A fitted model's guesses for known or invented materials (not calculations)

[ML-r²SCAN+rVV10] Hf3Bi (Pm-3m, cubic): bulk modulus B_0 = 117 GPa
[ML-DFT-r2SCAN] La6In5Al (Immm, orthorhombic) (remark: without LO-TO splitting): maximum zone-center phonon frequency (no LO-TO splitting) = 170 1/cm
[ML-DFT-r2SCAN] ordered Ta0.5Nb0.5Pt2 (C2/m, monoclinic): heat of formation = -0.8 eV atom⁻¹
[ML-DFT-r2SCAN] Y2GeO5 (Pnma, orthorhombic) (remark: without LO-TO splitting): maximum zone-center phonon frequency (no LO-TO splitting) = 805 1/cm
[ML-DFT-r2SCAN] AgZn2GaS4 (I-42m, tetragonal), (100) surface plane: surface energy γ = 0.6 J/m²
[ML-DFT-r2SCAN] BaIn2O4 (P4/nbm, tetragonal): estimated energy gap = 2.0 eV
[ML-r²SCAN with HSE06's shift] amorphous Te64Bi25Si11 oxide (remark: a learned potential made the glass; this method failed a lab check): estimated Tauc band gap = 3.7 eV
[ML-DFT-r2SCAN] Ba4Sn2IN2F5 (C2/c, monoclinic): electron band mass = 0.8 m_0
[ML-HSE06+SOC] junction between InGaAs (In fraction 0.5) and In0.9375Ga0.0625As0.1875P0.8125, coherently strained to (001)-oriented InP (remark: this method failed a lab check): ΔE_v (In0.5Ga0.5As relative to In0.9375Ga0.0625As0.1875P0.8125) = 0.3 eV
[an ML model of a learned potential] amorphous Ge0.69Al0.24La0.07O1.021N0.55: density = 4.0 g/cm^3
[ML-DFT-r2SCAN] C3In (Fm-3m, cubic), (311) surface plane: surface energy γ = 0.2 J/m²
[ML-DFT-r2SCAN] amorphous Nb74Ti26 oxide (remark: a learned potential made the glass): low-frequency dielectric constant = 26